Surrogate-model predictions

With surrogate r²SCAN+rVV10, we obtain for Fddd TiSi2(111) on top of F-43m ScPdSb(110) (remark: this method failed a lab check: work of separation) a work of separation per unit area of 1.91 J/m2. Calculations on P6_3/mmc NiSb(10-11) on top of P-3m1 Ge2Sb2Te5(0001) with surrogate r²SCAN+rVV10 (remark: this method failed a lab check: work of separation) yield a work of separation per unit area of 1.06 J/m2. Calculations on Cmcm HfGe2(001) on P63/mmc VP(10-10) with surrogate r²SCAN+rVV10 yield a work of separation per unit area of 2.04 J/m2. With surrogate r²SCAN+rVV10, we obtain for Pnma Ru2Si(010) on Fd-3m YPt2(110) a work of separation per unit area of 3.88 J/m2. Calculations on Fm-3m ThN(100) on P4/mmm MnGa(001) with surrogate r²SCAN+rVV10 yield a work of separation per unit area of 2.28 J/m2. With surrogate r²SCAN+rVV10, we obtain for Pm-3m HoTl(110) on top of Fd-3m PrPt2(111) a work of separation per unit area of 2.8 J/m2. Calculations on I41md NbP(101) on Cmcm CaPtO3(001) with surrogate r²SCAN+rVV10 (remark: this method failed a lab check: work of separation) yield a work of separation per unit area of 1.66 J/m2. Calculations on I4_1/amd Zr9S2(001) on top of Fm-3m TiC(100) with surrogate r²SCAN+rVV10 yield a work of separation per unit area of 3.18 J/m2. With surrogate r²SCAN+rVV10, we obtain for Fm-3m LiF(100) on top of P-3m1 Cs2PtC2(11-20) a work of separation per unit area of 0.37 J/m2. Calculations on Cmc2_1 Cs2S3(110) on top of C2/c PrNbO4(22-1) with surrogate r²SCAN+rVV10 yield a work of separation per unit area of 0.56 J/m2. Calculations on I4_1/a AgTcO4(001) on top of I4/mmm K2MgH4(001) with surrogate r²SCAN+rVV10 yield a work of separation per unit area of 0.4 J/m2. With surrogate r²SCAN+rVV10, we obtain for P4_2/mnm MoO2(101) on top of R-3c InF3(01-12) (remark: this method failed a lab check: work of separation) a work of separation per unit area of 1.82 J/m2. Calculations on Fm-3m NiSi2(111) on top of P4_2/mnm RuO2(110) with surrogate r²SCAN+rVV10 yield a work of separation per unit area of 2.55 J/m2. Calculations on P63/mcm Hf5Si3(10-10) on P63/mmc Re(10-10) with surrogate r²SCAN+rVV10 yield a work of separation per unit area of 5.29 J/m2. Calculations on Im-3m Fe(110) on I4/m Ta4N5(100) with surrogate r²SCAN+rVV10 yield a work of separation per unit area of 2.96 J/m2. With surrogate r²SCAN+rVV10, we obtain for R-3m RbNdSe2(10-14) on P-3m1 CaCd2Sb2(10-11) a work of separation per unit area of 0.51 J/m2.